# Neural-network predictions for possibly hypothetical materials

Mg₃₀CoCrO₃₂ (space group #123) | ML-r²SCAN+U (remark: without LO-TO splitting) | highest-frequency Γ mode without LO–TO splitting: 658 cm⁻¹